Surrogate-model predictions

Task: estimate the ML-r2SCAN+rVV10 result for body-centered cubic Ra (110)/pyrite-type PtAs2 (110) (remark: this method failed a lab check: work of separation).
Answer: work of separation (WoS) 2.12 J/m2

Q: What does ML-r2SCAN+rVV10 give for hexagonal TaB2 (10-11)/cubic ZnTe (111)B (remark: this method failed a lab check: work of separation)?
A: The work of separation (WoS) is 0.74 J/m2.

Task: estimate the ML-r2SCAN+rVV10 result for cubic ThO2 (110)/tetragonal CuInS2 (110).
Answer: work of separation (WoS) 1.21 J/m2

Task: estimate the ML-r2SCAN+rVV10 result for Fdd2 Y3Ge5(001) on I4/m Ba2CaWO6(112) (remark: this method failed a lab check: work of separation).
Answer: work of separation (WoS) 1.31 J/m2

Task: estimate the ML-r2SCAN+rVV10 result for cubic LaPd3 (110)/tetragonal Ta2B (001).
Answer: work of separation (WoS) 4.01 J/m2

Task: estimate the ML-r2SCAN+rVV10 result for hexagonal WN (0001)/hexagonal Ti2InN (0001).
Answer: work of separation (WoS) 6.86 J/m2

Task: estimate the ML-r2SCAN+rVV10 result for Fm-3m Ni(100) on Fm-3m ZrO2(111) (remark: this method failed a lab check: work of separation).
Answer: work of separation (WoS) 1.67 J/m2

Q: What does ML-r2SCAN+rVV10 give for cubic FeNi3 (111)/orthorhombic Ru4Si3 (010)?
A: The work of separation (WoS) is 4.35 J/m2.